Estimates, from a fitted model

compound | ML-estimated enthalpy of formation from the elements [eV/atom]
ReCr$_{2}$Cs$_{5}$I$_{15}$ | -1.0
Cd$_{3}$RbI$_{7}$ | -0.9
R3c Ag$_{3}$SbSe$_{3}$ | -0.18
B3N7 | -0.24
Ti$_{3}$Tb$_{4}$ | -0.06
Ag1.26Cu0.54Se | -0.16
CsBr$_{2}$ | -1.4
trirubidium arsenate | -2.0